Learned estimates of DFT results for possibly hypothetical materials.

- Ba2Sn2O5 (Pna2_1, no. 33), (100) face, from the bulk band edges: ML-r2SCAN+rVV10 ionisation energy 4.62 eV